NdZn(100) deposited on BAs(110) was studied in ML-r²SCAN+rVV10 with HSE06 band edges (remark: this method failed a lab check; 4f levels left out), where its Ec − EF at the interface equals 1.34 eV.
monoclinic Li₃GeTeSe₂ [No. 14] was studied in ML-r²SCAN+rVV10, where its direction-averaged phonon thermal conductivity of the isotopically pure crystal at 300 K from the Boltzmann transport equation with r2SCAN equals 1.45 W m⁻¹ K⁻¹.
Sr4Ga3Sn [Pmm2] was studied in ML-r2SCAN, where its bulk modulus K equals 33.0 GPa.
Within ML-r2SCAN, the (0001) face of rhombohedral NdZnPO [No. 166] (remark: 4f levels left out) is found to have a VBM depth below vacuum of 4.58 eV.
tetragonal Ga₃Ge₃Ir₂Pt₂Au₆ [No. 123] was studied in ML-r2SCAN, where its bulk modulus K equals 146 GPa.
tetragonal Y₂BeHgSe₅ [No. 115] was studied in ML-r2SCAN, where its ion-clamped dielectric constant equals 8.3.
Co₅₈Ni₁₈Zr₁₆Hf₈ metallic glass (at.%) was studied in ML-r2SCAN (remark: a learned potential made the glass), where its volumetric mass density equals 9.17 g/cm^3.
Within ML-HSE06+SOC, monoclinic Na₂CdIn₂Se₅ [No. 8] is found to have a mh of 0.79 m_e.
the In₀.₅Al₀.₅As₀.₆₂₅Sb₀.₃₇₅–InAlSb (In fraction 0.25) heterointerface, coherently strained to (001)-oriented InAs₀.₅P₀.₅ was studied in ML-HSE06+SOC (remark: this method failed a lab check), where its VBM of In₀.₅Al₀.₅As₀.₆₂₅Sb₀.₃₇₅ relative to In₀.₂₅Al₀.₇₅Sb equals -0.39 eV.
A P vacancy (VP) in trigonal ZnAl₂P₂S [No. 156] (growth conditions most conducive to defect formation) was studied in ML-r²SCAN+rVV10 with HSE06 band edges (remark: further charges may be stable), where its defect formation energy E^f for a mid-gap Fermi level equals 2.94 eV.
2L-MoAg₂Se₄ was studied in ML-r²SCAN+rVV10 (remark: this method failed a lab check), where its work of adhesion equals 0.290 J/m2.
a-GeO₂-TiO₂-SiO₂ (molar ratio 59:35:6) was studied in ML-r²SCAN with HSE06's shift (remark: a learned potential made the glass; this method failed a lab check), where its estimated Tauc bandgap Eg equals 4.69 eV.
Within ML-HSE06, rhombohedral K₂Pt₂Se₃ [No. 166] is found to have an enthalpy of formation of -0.84 eV per atom.
Al-site Pt (PtAl) in monoclinic Ca₁₁Al₁₄O₃₂ [No. 5] was studied in an ML model of the study of a defect (r²SCAN, against HSE06's band edges) (remark: further charges may be stable), where its defect formation energy at mid-gap under the most favorable growth conditions equals 3.10 eV.
Within ML-r²SCAN+U, triclinic Cu₆B₁₂O₂₅ [No. 1] is found to have an enthalpy of formation of -2.06 eV per atom.
Within ML-PBEsol, HfTaTi2Nb2C6 [Cmm2] is found to have a bulk modulus K of 292 GPa.
ThO [P-62m] was studied in ML-r2SCAN (remark: without LO-TO splitting), where its highest phonon wavenumber at q = 0 (without LO–TO splitting) equals 413 cm-1.
the In₀.₁₈₇₅Al₀.₀₆₂₅Ga₀.₇₅As–AlGaAs (Al fraction 0.875) heterointerface, coherently strained to (001)-oriented Ge₀.₉Sn₀.₁ was studied in ML-HSE06+SOC (remark: this method failed a lab check), where its CBM of Al₀.₈₇₅Ga₀.₁₂₅As relative to In₀.₁₈₇₅Al₀.₀₆₂₅Ga₀.₇₅As equals 0.36 eV.
Within ML-r²SCAN+rVV10, monoclinic Rb₃GaFe₃ [No. 14] is found to have a bulk modulus K of 17.1 GPa.
a-Ag₂₁La₁₈Te₆₁ (at.%) was studied in ML-r²SCAN+rVV10 (remark: a learned potential made the glass), where its E-modulus equals 34.7 GPa.
Within ML-r²SCAN, quasi-harmonic to first order, Au5BeAs [P4/mmm] is found to have a r2SCAN-calculated average linear thermal expansivity at T = 300 K of 17.8 10⁻⁶/K.
CrTi on top of a-Al₂O₃, interfacial oxygen 7 nm⁻² was studied in ML-r2SCAN (remark: a learned potential made the glass; this method failed a lab check), where its effective work function of the metal on the dielectric equals 3.92 eV.
Within an ML model of the study of a defect (r²SCAN, against HSE06's band edges, with one trapped carrier's self-interaction removed), O-site N (NO) in monoclinic Hf₂ZrMo₆O₂₄ [No. 8] (remark: further charges may be stable) is found to have a defect formation energy at mid-gap under the most favorable growth conditions of 4.02 eV.
hexagonal GaWO₃(OH)₃ [No. 173] was studied in ML-r²SCAN+rVV10, where its G equals 31.6 GPa.